triclinic C6H9F6LaO9 (space group #2); ML-r²SCAN+rVV10; shear modulus 10.0 GPa
Ta2O5-PbO glass (molar ratio 52.7:47.3); ML-r²SCAN+rVV10 (remark: a learned potential made the glass); density 7.91 g/cm³
Er5Si3/Ge(110) interface; ML-r²SCAN with HSE06 band edges (remark: this method failed a lab check; 4f levels left out); electron barrier 0.50 eV
rhombohedral As1 La1 Sr1 Te1 (space group #160), calculated at 300 K; ML-r²SCAN+rVV10; isotopically pure lattice thermal conductivity 6.4 W/(m K)
tetragonal Na3 P1 Sn1 (space group #129); ML-DFT (r2SCAN); estimated band gap 0.00 eV
tetragonal Ba1 Mo1 N4 Zn2 (space group #121); ML-DFT (r2SCAN); electron effective mass 0.72 m_e
amorphous SiO2/HfO2 with an oxide layer of 50% U and 50% Zr; ML-DFT (r2SCAN) (remark: a learned potential made the glass; this method failed a lab check; the HfO2 is largely crystalline); threshold shift -0.174 V
triclinic As2 Hf1 La2 Te2 (space group #1); ML-hybrid DFT (HSE06); estimated band gap 0.21 eV
Ca2IrGa (space group P21/m), (20-1) surface; ML-r²SCAN+rVV10; work function 2.83 eV
Mg(10-11)/SiSe2(010); ML-r²SCAN+rVV10 with HSE06 band edges (remark: this method failed a lab check); electron barrier 0.39 eV
tetragonal Al1 In2 Mg5 (space group #139); ML-DFT (r2SCAN); estimated band gap 0.00 eV
cubic F6 Se1 (space group #229); ML-optB86b-vdW; estimated band gap 4.36 eV
monoclinic F7 Mn1 V1 (space group #12); ML-r²SCAN+U; hole mass 6.1 m_e
Nd28Cr2O41 (space group P-3), neutral Nd vacancy, Nd-rich; ML-DFT (r2SCAN); formation energy 3.19 eV
Cl in Ag at 600 K; ML-DFT (r2SCAN); free energy of segregation to grain boundaries -0.49 eV
In2O3-ZnO-WO3-SnO2 glass (molar ratio 19:29.8:27.4:23.8); ML-DFT (r2SCAN) (remark: a learned potential made the glass); static dielectric constant 15.2
orthorhombic Br1 Cl1 F8 K2 (space group #71), F_i center; ML-r²SCAN with HSE06 band edges (remark: further charges may be stable); transition level above valence band (0/-1) 2.42 eV
tetragonal Ag1 In3 Se2 Te2 (space group #115); ML-HSE06+SOC; electron effective mass 0.088 m_e
TiNb2C3 (space group Immm), (001) surface; ML-DFT (r2SCAN); work function 3.59 eV
monoclinic Cl5 Cu1 Na1 Sc1 (space group #15); ML-r²SCANh; static dielectric constant 7.9
tetragonal Ba1 Ce2 Co1 S5 (space group #140), calculated at 300 K; ML-DFT (r2SCAN); isotopically pure lattice thermal conductivity 1.29 W/(m K)
triclinic O5 Rb4 W1 (space group #2); ML-hybrid DFT (HSE06); estimated band gap 4.39 eV
Ge44S31Te25 glass; ML-r²SCAN+rVV10 (remark: a learned potential made the glass); density 4.41 g/cm³
TiO2-La2O3-GeO2-CaO glass (molar ratio 58.5:22:11:8.5); ML-r²SCAN+rVV10 (remark: a learned potential made the glass); Young's modulus 94 GPa
Fd-3m MgCu2(110) on Fm-3m ScN(100); ML-r²SCAN+rVV10 with HSE06 band edges (remark: this method failed a lab check); electron barrier -0.04 eV
CuGaSe2(110) with an Y2SiO5(20-1) overlayer; ML-r²SCAN+rVV10 with HSE06 band edges; valence offset (film less substrate) -3.04 eV
tetragonal Al2 Mn1 Sn1 (space group #123), (111) face; ML-DFT (PBEsol); work function 4.28 eV
orthorhombic Ag15 As2 Cl6 P1 S12 (space group #35); ML-DFT (r2SCAN); electron effective mass 0.40 m_e
Ni3B/c-BN(110) interface; ML-DFT (r2SCAN); interface energy 4.00 J/m²
orthorhombic Cs1 Ho1 Se4 Sn1 (space group #19), calculated at 300 K; ML-r²SCAN+rVV10; isotopically pure lattice thermal conductivity 0.68 W/(m K)
KUO2(BO3) (space group Pbcm), (010) surface, from the bulk band edges; ML-hybrid DFT (HSE06); ionization potential 6.79 eV
a-SiO2/(Nb,Sn)O_x/a-HfO2 (Nb:Sn = 50:50 in the interlayer); ML-DFT (r2SCAN) (remark: a learned potential made the glass; this method failed a lab check; the HfO2 is largely crystalline); threshold shift -0.159 V